Learned estimates of DFT results for real and hypothetical materials (not first-principles results)

LaPuIrO6 in P-31c by ML-r²SCAN -> vibrational free energy (50 K) 58.1 meV/atom
triclinic TaBi$_{3}$O$_{7}$ in No. 2 by ML-r²SCAN -> vibrational free energy (50 K) 51.9 meV/atom
chalcopyrite SnBeP$_{2}$ by ML-r²SCAN -> vibrational free energy (50 K) 56.7 meV/atom
monoclinic In$_{3}$PS$_{3}$ in No. 8 by ML-r2SCAN+rVV10 -> vibrational free energy (50 K) 35.1 meV/atom
monoclinic C$_{9}$H$_{13}$ClN$_{2}$O$_{6}$ in No. 4 by ML-r2SCAN+rVV10 -> vibrational free energy (50 K) 203.3 meV/atom
cubic In$_{2}$Ca$_{3}$Ge$_{3}$O$_{12}$ in No. 230 by ML-r²SCAN -> vibrational free energy (50 K) 68.3 meV/atom
trigonal Rb$_{3}$Nb$_{3}$O$_{12}$B$_{2}$ in No. 157 by ML-r²SCAN -> vibrational free energy (50 K) 74.9 meV/atom
rhombohedral Y$_{2}$Cs$_{3}$Br$_{9}$ in No. 167 by ML-r2SCAN+rVV10 -> vibrational free energy (50 K) 14.3 meV/atom
orthorhombic Y$_{2}$SiO$_{5}$ in No. 62 by ML-r²SCAN -> vibrational free energy (50 K) 75.9 meV/atom
tetragonal AuZr$_{2}$ in No. 139 by ML-r²SCAN -> vibrational free energy (50 K) 22.0 meV/atom
Zn2In3Ga2Ag3Te8As2 in P-4m2 by ML-r2SCAN+rVV10 -> vibrational free energy (50 K) 20.3 meV/atom
tetragonal Sn$_{2}$Ni$_{2}$BaO$_{7}$ in No. 139 by ML-r2SCAN+U -> vibrational free energy (50 K) 60.0 meV/atom
cubic Be$_{3}$As$_{2}$ in No. 206 by ML-r²SCAN -> vibrational free energy (50 K) 61.6 meV/atom
Dy2Co(SO4)2(MoO3)2 in P-1 by ML-r2SCAN+U -> vibrational free energy (50 K) 81.0 meV/atom
monoclinic Hf$_{6}$CsO$_{11}$N in No. 15 by ML-r²SCAN -> vibrational free energy (50 K) 64.2 meV/atom
orthorhombic Mo$_{3}$Zn$_{2}$Al$_{3}$ in No. 53 by ML-r²SCAN -> vibrational free energy (50 K) 41.1 meV/atom
rhombohedral Sc$_{2}$SrPoTe$_{5}$Se in No. 166 by ML-r2SCAN+rVV10 -> vibrational free energy (50 K) 19.8 meV/atom
tetragonal V$_{2}$TiSrO$_{8}$ in No. 119 by ML-r²SCAN -> vibrational free energy (50 K) 71.6 meV/atom
tetragonal Pt$_{2}$LaB$_{2}$C in No. 139 by ML-r²SCAN -> vibrational free energy (50 K) 59.4 meV/atom
cubic YCu$_{4}$La in No. 216 by ML-r²SCAN -> vibrational free energy (50 K) 21.7 meV/atom
tetragonal Ag$_{2}$LuBaAsO$_{8}$ in No. 88 by ML-r²SCAN -> vibrational free energy (50 K) 60.2 meV/atom
Fe(SeO3)F in P21/c by ML-r²SCAN -> vibrational free energy (50 K) 65.6 meV/atom
cubic TaCu$_{3}$Te$_{4}$ in No. 215 by ML-r2SCAN+rVV10 -> vibrational free energy (50 K) 23.4 meV/atom
orthorhombic Ti$_{3}$CdO$_{7}$ in No. 62 by ML-r²SCAN -> vibrational free energy (50 K) 69.9 meV/atom
Ba2CoN2 in I4/mmm by ML-r²SCAN -> vibrational free energy (50 K) 39.4 meV/atom
PdSe in P42/mmc by ML-r²SCAN -> vibrational free energy (50 K) 29.9 meV/atom
In(NO3)(OH)2 in P21 by ML-r2SCAN+rVV10 -> vibrational free energy (50 K) 142.4 meV/atom
monoclinic InSc$_{3}$S$_{6}$ in No. 15 by ML-r²SCAN -> vibrational free energy (50 K) 39.1 meV/atom
tetragonal VBaTeO$_{6}$ in No. 102 by ML-r2SCAN+U -> vibrational free energy (50 K) 68.1 meV/atom
hexagonal MgRbCl$_{3}$ in No. 194 by ML-r2SCAN+rVV10 -> vibrational free energy (50 K) 27.8 meV/atom
rhombohedral Na$_{3}$PSe$_{4}$ in No. 161 by ML-r2SCAN+rVV10 -> vibrational free energy (50 K) 28.6 meV/atom
rhombohedral Ag$_{2}$Ba$_{2}$AsN in No. 148 by ML-r2SCAN+rVV10 -> vibrational free energy (50 K) 24.4 meV/atom